formula  symmetry  case  functional  remark  result
rhombohedral BS (boron monosulfide)  R-3m  H_i  ML-r2SCAN+rVV10 with HSE06 band edges  further charges may be stable  transition level above valence band (+1/0) 1.47 eV
Er5Ga3 on α-Ga2O3(11-20)  -  -  ML-r2SCAN with HSE06 band edges  this method failed a lab check; 4f levels left out  electron barrier 0.11 eV
tetragonal Y2BiO2 (001)/rock-salt terbium arsenide (100) stack  -  -  ML-r2SCAN+rVV10  this method failed a lab check  work of separation 1.65 J/m²
a-Te35Se29Nb22Sn14  -  -  ML-r2SCAN+rVV10  a learned potential made the glass  formation energy -0.37 eV/atom
orthorhombic Sr2GdCu3O7  Pmmm  -  ML-HSE06  -  predicted band gap 0.00 eV
monoclinic GeMnO3  C2/m  -  ML-HSE06  -  predicted band gap 2.71 eV
hexagonal silicon nitride (11-20)/orthorhombic iron diphosphide (010) heterointerface  -  -  ML-r2SCAN+rVV10 with HSE06 band edges  -  valence offset (film less substrate) -1.35 eV
a-Al2O3 with a WSi3 overlayer  -  -  ML-r2SCAN  a learned potential made the glass; this method failed a lab check  effective work function 4.19 eV
a-SiO2-B2O3-P2O5 (molar ratio 64.9:24.3:10.8)  -  -  ML-r2SCAN with HSE06's shift  a learned potential made the glass; this method failed a lab check  predicted Tauc gap 7.94 eV
a-HfO2-La2O3-SrO (molar ratio 76.1:13.6:10.2)  -  -  ML-r2SCAN+rVV10  a learned potential made the glass  Young's modulus 114 GPa
junction between Ga0.875In0.125As and gallium antimonide on GaAs(001)  -  -  ML-HSE06 + SOC  this method failed a lab check  electron barrier from the first layer into the second 0.34 eV
tetragonal Sc5AlZn4  P4/mmm  -  ML-r2SCAN  -  shear modulus 49.1 GPa
tetragonal magnesium silicon arsenide (101) contacted by fcc gold (110)  -  -  ML-r2SCAN+rVV10 with HSE06 band edges  this method failed a lab check  electron barrier 1.04 eV
monoclinic Ag3TiRh3O8  C2/m  -  ML-r2SCAN  -  hole mass 3.4 m_e
triclinic ScMoClC3  P1  -  ML-r2SCAN  -  bulk modulus 86 GPa
trigonal LiY6Al3S14  P3  -  ML-r2SCAN  -  electronic permittivity by r2SCAN 6.01